Estimates, from a fitted model

Columns: ML-estimated bulk modulus [GPa]; ML-estimated volume per atom [Å³ per atom]; ML-estimated ΔH_f [eV/atom]
BiHSe 29 21 -0.10
GaBMo 220 11.9 -0.36
Al2FeSe4 41 23 -0.89
Nd1.5Pr0.5NiIrO6 170 12.2 -2.42
LaMgO (I4_1md) 74 19.9 -2.10
SmHfF7 47 15.7 -4.17
H2Na 17 11.9 -0.20
Ga0.9077Fe0.0789Ta0.9934V0.02O4 220 10.9 -2.70